Estimates, from a fitted model

# ML-estimated relative permittivity; ML-estimated highest zone-centre phonon frequency [wavenumbers]
K$_5$ZrF$_9$ is 6.6 477
Sr$_2$As$_2$O$_7$ is 8.9 930
Ho2CuO4 is 16.5 592
Nd7S6Br9 is 13.4 277
Ca$_3$LaNb$_3$O$_{12}$ is 34.1 841
GdLa(SbS$_4$)$_2$ is 18.5 388
Rb2CaV4O12 is 9.4 991
TiI₀.₈NCl₀.₂ is 24.1 714
KZnAsO$_4$ is 6.8 900
LuFe$_3$B$_4$O$_{12}$ is 14.2 1317
EuZnPO is 16.5 440